Crystal & Space group & Case & Method & Average LTC at 300 K excluding isotope scattering, from r2SCAN Boltzmann transport calculations [W m⁻¹ K⁻¹] \\
\hline
CaZn2O4 & Cmmm & temperature: 300 & ML-r2SCAN & 6.4 \\